Task: estimate the ML-r²SCAN+rVV10 result for tetragonal TiAlCu3BiAs (P4/nmm, No. 129).
Answer: rms Fermi velocity 5.21 ×10⁵ m/s